Task: estimate the ML-r²SCAN with HSE06 band edges result for Si (111) covered by Mo2B (remark: this method failed a lab check).
Answer: electron Schottky barrier 0.50 eV